Neural-network predictions for real and hypothetical materials.

We ran ML-HSE06 with spin–orbit coupling on the Al0.625Ga0.375As0.25Sb0.75/In0.5Ga0.5As0.875P0.125 interface on a (110) InP substrate (remark: this method failed a lab check) and found that its valence-band edge of Al0.625Ga0.375As0.25Sb0.75 above that of In0.5Ga0.5As0.875P0.125 is 0.47 eV.
We ran ML-HSE06 with spin–orbit coupling on the Zn0.5625Mg0.4375S0.75Te0.25/In0.25Al0.125Ga0.625As interface on a (001) InP substrate (remark: this method failed a lab check) and found that its valence-band edge of Zn0.5625Mg0.4375S0.75Te0.25 above that of In0.25Al0.125Ga0.625As is -0.88 eV.
We ran ML-HSE06 with spin–orbit coupling on the AlxGa1−xSb (x = 0.8125)/In0.125Al0.4375Ga0.4375Sb interface on a (001) GaSb substrate (remark: this method failed a lab check) and found that its valence-band edge of Al0.8125Ga0.1875Sb above that of In0.125Al0.4375Ga0.4375Sb is -0.22 eV.
When GaAs0.5625P0.4375/In0.125Ga0.875As0.875Sb0.125 on GaP(110) is calculated with ML-HSE06 with spin–orbit coupling (remark: this method failed a lab check), the valence-band edge of GaAs0.5625P0.4375 above that of In0.125Ga0.875As0.875Sb0.125 is -0.61 eV.